Machine-learning estimates, not calculations

[ML-predicted r²SCAN+rVV10] Fm-3m NiSi2(111) on P63/mmc Ti(0001): work of separation = 3.91 J m-2
[ML-predicted r²SCAN+rVV10] GaP(111)B/HgF2(111) stack: work of separation = 2.18 J m-2
[ML-predicted r²SCAN+rVV10] SrPd2(100)/Au(111) stack: work of separation = 2.29 J m-2
[ML-predicted r²SCAN+rVV10] TiB2(10-11)/Zr3Te(101) stack: work of separation = 2.89 J m-2
[ML-predicted r²SCAN+rVV10] Ac(100)/A15 W(100) stack: work of separation = 3.17 J m-2
[ML-predicted r²SCAN+rVV10] I41/amd YSi2(001) on I-42d MgGeP2(001) (remark: this method failed a lab check: work of separation): work of separation = 1.94 J m-2
[ML-predicted r²SCAN+rVV10] I4/mmm MoSi2(110) on P4/mmm CoPt(101): work of separation = 4.2 J m-2
[ML-predicted r²SCAN+rVV10] SrNbO3(100)/Cu(110) stack: work of separation = 1.85 J m-2
[ML-predicted r²SCAN+rVV10] Mo3Te4(11-20)/Sn(101) stack: work of separation = 0.66 J m-2
[ML-predicted r²SCAN+rVV10] Cu3Ge(100)/MoSi2(101) stack: work of separation = 2.74 J m-2
[ML-predicted r²SCAN+rVV10] CoAl2O4(100)/BaSnO3(100) stack: work of separation = 2.18 J m-2
[ML-predicted r²SCAN+rVV10] TiTc(100)/Ta2B(211) stack: work of separation = 5.44 J m-2
[ML-predicted r²SCAN+rVV10] YAg(111)/SiC(110) (F-43m) stack (remark: this method failed a lab check: work of separation): work of separation = 2.84 J m-2
[ML-predicted r²SCAN+rVV10] Fd-3m Lu2Ti2O7(100) on Fm-3m YN(100): work of separation = 1.12 J m-2
[ML-predicted r²SCAN+rVV10] Pd(111) on PtSi(111) (MnP structure) (remark: this method has passed no lab check, and failed one on pairs that react): work of separation = 3.51 J m-2
[ML-predicted r²SCAN+rVV10] SiGe(110)/GeSe(001) stack: work of separation = 1.23 J m-2
[ML-predicted r²SCAN+rVV10] Ni3N(10-11)/trigonal La2O3(01-11) stack (remark: this method failed a lab check: work of separation): work of separation = 1.55 J m-2
[ML-predicted r²SCAN+rVV10] LuIr2(100)/Nb3Si(100) stack: work of separation = 5.04 J m-2
[ML-predicted r²SCAN+rVV10] Co2Al9(001)/Th(111) stack: work of separation = 2.86 J m-2
[ML-predicted r²SCAN+rVV10] Ta2C(01-11)/Nb3B2(110) stack: work of separation = 4.33 J m-2
[ML-predicted r²SCAN+rVV10] Ni3P(100)/TiRu(110) stack: work of separation = 4.53 J m-2
[ML-predicted r²SCAN+rVV10] InBi(001)/In(101) stack: work of separation = 0.59 J m-2
[ML-predicted r²SCAN+rVV10] NbSi2(10-10)/trigonal SiO2(10-11) stack (remark: this method failed a lab check: work of separation): work of separation = 2.47 J m-2
[ML-predicted r²SCAN+rVV10] Ho(10-10)/Ti2AlN(0001) stack: work of separation = 3.26 J m-2
[ML-predicted r²SCAN+rVV10] Au(111)/NbAs2(001) stack: work of separation = 2.39 J m-2
[ML-predicted r²SCAN+rVV10] IrGe4(10-11)/Zr(10-10) stack: work of separation = 3.51 J m-2
[ML-predicted r²SCAN+rVV10] TiN(100)/SrCuAs(10-10) stack (remark: this method failed a lab check: work of separation): work of separation = 1.1 J m-2
[ML-predicted r²SCAN+rVV10] P6/mmm VB2(10-12) on P42/mnm SnO2(110) (remark: this method failed a lab check: work of separation): work of separation = 2.67 J m-2
[ML-predicted r²SCAN+rVV10] Ru(0001)/Ni3C(11-23) stack: work of separation = 4.76 J m-2
[ML-predicted r²SCAN+rVV10] PtSi(101)/Zr2Se(100) stack: work of separation = 2.27 J m-2
[ML-predicted r²SCAN+rVV10] Fm-3m CaTe(100) on R-3m Ca2AsI(10-14): work of separation = 0.92 J m-2
[ML-predicted r²SCAN+rVV10] I-42m Ag2ZnSnS4(110) on P-3m1 ZrS2(0001): work of separation = 0.3 J m-2